Machine-learning estimates for known or invented materials (not simulated directly):

Calculations on SrGeP [P3m1] with ML-r2SCAN yield an average linear thermal expansivity at room temperature of 15.2 ppm/K.
Calculations on Ba5Ge3 [P6_3/mcm] with ML-r2SCAN yield an average linear thermal expansivity at room temperature of 17.8 ppm/K.
Calculations on Ac2SeO6 [Fm-3m] with ML-r2SCAN yield an average linear thermal expansivity at room temperature of 8.4 ppm/K.
With ML-r2SCAN, quasi-harmonic to first order, we obtain for Cu2ZnSi [R-3m] a r²SCAN orientation-averaged coefficient of linear thermal expansion at room temperature of 19.9 ppm/K.
With ML-r2SCAN, we obtain for K3RbHg4As4O16 [P2] an average linear thermal expansivity at room temperature of 15.2 ppm/K.
Calculations on FeTb3LaTe3 [Immm] with ML-r2SCAN, quasi-harmonic to first order yield a r²SCAN orientation-averaged coefficient of linear thermal expansion at room temperature of 11.5 ppm/K.
With ML-r2SCAN+rVV10, we obtain for Mg7Cd7TeSe16 [P-4m2] an average linear thermal expansivity at room temperature of 4.5 ppm/K.
Calculations on TaPd8 [I4/mmm] with ML-r2SCAN, quasi-harmonic to first order yield a r²SCAN orientation-averaged coefficient of linear thermal expansion at room temperature of 11.3 ppm/K.
Calculations on CaTiO3 [Cmcm] with ML-r2SCAN, quasi-harmonic to first order yield a r²SCAN orientation-averaged coefficient of linear thermal expansion at room temperature of 11.7 ppm/K.
With ML-r2SCAN, we obtain for MoPd [Pnma] an average linear thermal expansivity at room temperature of 8.6 ppm/K.
Calculations on Mg4CdS5 [R-3m] with ML-r2SCAN, quasi-harmonic to first order yield a r²SCAN orientation-averaged coefficient of linear thermal expansion at room temperature of 16.4 ppm/K.
With ML-r2SCAN, we obtain for lanthanum stannate (La2Sn2O7) [Fd-3m] an average linear thermal expansivity at room temperature of 7.2 ppm/K.